Surrogate-model predictions

{"formula": "4H-carborundum", "sg": "P6_3mc", "case": "Na_i-V_C associate", "xc": "ML-estimated HSE06 hybrid DFT", "binding energy Eb for V_C^{•} + Na_i^{•} -> (V_C-Na_i)^{••} (positive = bound) [eV]": 0.48}
{"formula": "HfZrO4", "sg": "Pc", "case": "In on Zr's site next to Y on Hf's site, an ordered alloy", "xc": "ML-estimated HSE06 hybrid DFT", "binding energy Eb for neutral pair from neutral constituents (positive = bound) [eV]": 0.77}
{"formula": "β-gallium sesquioxide", "sg": "C2/m", "case": "S_O-O_Ga associate", "xc": "ML-estimated HSE06 hybrid DFT", "binding energy Eb for O_Ga′′ + S_O^{×} -> (O_Ga-S_O)′′ (positive = bound) [eV]": 2.04}
{"formula": "monoclinic hafnium(IV) oxide", "sg": "P2_1/c", "case": "Cu_i-Ti_Hf associate", "xc": "ML-estimated HSE06 hybrid DFT", "binding energy Eb for Fermi level at the host's own trapped hole's level (positive = bound) [eV]": 0.32}
{"formula": "indium monophosphide", "case": "complex formed by vanadium in an interstitial position and P-site S", "xc": "ML-estimated HSE06 hybrid DFT", "binding energy Eb for S_P^{•} + vanadium_i^{×} -> (S_P-vanadium_i)^{•} (positive = bound) [eV]": 0.15}
{"formula": "A-type lanthanum sesquioxide", "case": "Be_i-V_La associate", "xc": "estimated HSE06 hybrid DFT", "binding energy Eb for V_La′′′ + Be_i^{×} -> (V_La-Be_i)′′′ (positive = bound) [eV]": 0.66}
{"formula": "zinc monoxide", "case": "O_i-H_i associate", "xc": "estimated HSE06 hybrid DFT", "binding energy Eb for H_i^{•} + O_i^{×} -> (H_i-O_i)^{•} (positive = bound) [eV]": 0.31}
{"formula": "gallium mononitride", "case": "F_i-Ta_Ga associate", "xc": "surrogate HSE06 hybrid DFT", "binding energy Eb for neutral pair from neutral constituents (positive = bound) [eV]": 3.3}